Machine-learning estimates, not calculations

Crystal, Space group, Case, Method, Result
β-Ga2O3, -, Cd replacing a Ga atom paired with Li substituting for Ga, estimated HSE06, binding energy (Fermi level at the host's own trapped hole's level) 0.68 eV
diamond cubic Si, Fd-3m, "Sb on Si's site next to interstitial vanadium (V, which isn't a vacancy)", ML-HSE06, binding energy of the complex (> 0 is attractive) for Sb_Si[+1] + vanadiumᵢ[0] ⇌ (Sb_Si–vanadiumᵢ)[+1] 0.15 eV
wurtzite AlN, -, vacant N site beside Mn substituting for Al, ML-estimated HSE06, binding energy at E_F = the conduction band's bottom 0.86 eV
cubic InP, F-43m, Sc-on-In substitution with the Mg-on-In substitution as its nearest neighbour, surrogate HSE06, complex binding energy for total charge -1 -0.02 eV
monoclinic ZrO2, -, Ga atom occupying a Zr site beside a C atom occupying a Zr site, ML-estimated HSE06, neutral complex dissociation energy 0.97 eV
CuAu-I ordered InGaAs2, P-4m2, "tin in place of one gallium atom paired with tantalum replacing an indium atom, an ordered alloy", estimated HSE06, pair binding energy for a Fermi level at the valence band's top -0.51 eV
zinc-blende BAs, -, "extra, interstitial Mn atom beside As in place of one B atom", ML-predicted HSE06, complex binding energy with E_F at the valence band's top -0.85 eV
hexagonal La2O3, -, 1NN complex of Re on the La sublattice with the Hf_La substitutional defect, estimated HSE06, binding energy associated with Hf_La(+1) + Re_La(-1) → Hf_La–Re_La(0) 0.46 eV
HfO2, Pca21, Be_Hf-C_Hf complex, surrogate HSE06, binding energy evaluated at mid-gap 0.82 eV
alpha-Al2O3, R-3c, nearest-neighbor pair of iron substituting for aluminum and carbon on the oxygen site, estimated HSE06, binding energy of the +1 complex 1.81 eV
wurtzite GaN, -, one Cu atom in an interstitial position adjacent to one Ag atom in place of a host Ga atom, ML-HSE06, binding energy (positive if they attract) (Fermi level at the conduction band's bottom) 1.52 eV
rhombohedral LaAlO3, -, Ag_Al-N_O complex, surrogate HSE06, binding energy (positive if they attract) (Ag_Al(-1) + N_O(0) → Ag_Al–N_O(-1)) 0.85 eV
"zircon, ZrSiO4", -, nearest-neighbor pair of substitutional F on the O sublattice and B on the Zr site, estimated HSE06, binding energy (positive if they attract) (between neutral defects) 6.1 eV
2H-MoS2, P63/mmc, substitutional Ca on the Mo sublattice paired with Ti in place of one Mo atom, estimated HSE06, binding energy of the neutral pair 0.86 eV
4H-SiC, P63mc, interstitial Ni in the first coordination shell of the Al-on-C substitution, ML-estimated HSE06, binding energy (positive if they attract) (Al_C(0) + Ni_i(0) → Al_C–Ni_i(0)) 1.18 eV
HfZrO4, Pc, "F atom occupying an O site next to a Mg atom occupying a Zr site, an ordered alloy", ML-estimated HSE06, fixed-charge binding energy (q = +1) 0.68 eV
zinc-blende GaAs, -, S substituting for As and Y at a site normally held by Ga side by side, ML-predicted HSE06, binding energy (positive if they attract) (between neutral defects) 0.33 eV
α-quartz SiO2, P3221, Be replacing a Si atom next to Be on the Si site, estimated HSE06, energy gain upon Be_Si(-1) + Be_Si(-1) → Be_Si–Be_Si(-2) 0.71 eV
"hafnon, HfSiO4", -, C_Hf-Ga_Si complex, estimated HSE06, Fermi-level-dependent binding energy at mid-gap 0.75 eV
tetragonal SrTiO3, I4/mcm, "interstitial Cl next to interstitial vanadium (V, which isn't a vacancy)", estimated hybrid DFT (HSE06), pair binding energy (isolated defects minus complex) for (Cl_i–vanadium_i)• from Cl_i′ + vanadium_i•• 0.38 eV
beta-Si3N4, -, C in place of one Si atom next to a Mg_Si substitution, ML-estimated HSE06, equilibrium binding energy at mid-gap 0.62 eV
hexagonal GeO2, -, "nearest-neighbor pair of an extra, interstitial carbon atom and silicon substituting for germanium", ML-predicted HSE06, binding energy (positive if they attract) (Si_Ge(0) + C_i(+2) → Si_Ge–C_i(+2)) 0.38 eV
bixbyite In2O3, -, one La atom in place of a host In atom with interstitial Na as its nearest neighbour, ML-predicted HSE06, defect-pair binding energy for La_In(0) + Na_i(+1) → La_In–Na_i(+1) 0.08 eV
InGaZnO4, P2/m, "strontium in place of one gallium atom beside a beryllium atom occupying a gallium site, an ordered alloy", ML-predicted HSE06, binding energy with the Fermi level at the valence band's top 0.98 eV
diamond-cubic germanium, -, substitutional Sn complexed with substitutional vanadium, ML-predicted HSE06, binding energy (positive if they attract) (Sn_Ge(0) + vanadium_Ge(+1) → Sn_Ge–vanadium_Ge(+1)) 0.17 eV
alpha-SnO, P4/nmm, gallium atom occupying a tin site paired with hafnium replacing a tin atom, estimated HSE06, charge-neutral pair binding energy 0.06 eV
bixbyite Sc2O3, -, Ag occupying one Sc site in the first coordination shell of a single Al atom replacing Sc, ML-estimated HSE06, neutral complex dissociation energy 0.55 eV
zinc-blende GaSb, -, substitutional Cd on the Ga site next to a single Ga atom replacing Sb, ML-estimated HSE06, binding energy (positive if they attract) (Cd_Ga(-1) + Ga_Sb(0) → Cd_Ga–Ga_Sb(-1)) 0.48 eV
wurtzite ZnO, -, Cl atom occupying an O site next to interstitial N, ML-predicted HSE06, binding energy (positive if they attract) (Cl_O(+1) + N_i(-1) → Cl_O–N_i(0)) 0.59 eV
anatase TiO2, -, complex of the Mg-on-Ti substitution and C on the Ti sublattice at nearest-neighbour separation, ML-estimated HSE06, neutral complex dissociation energy 1.06 eV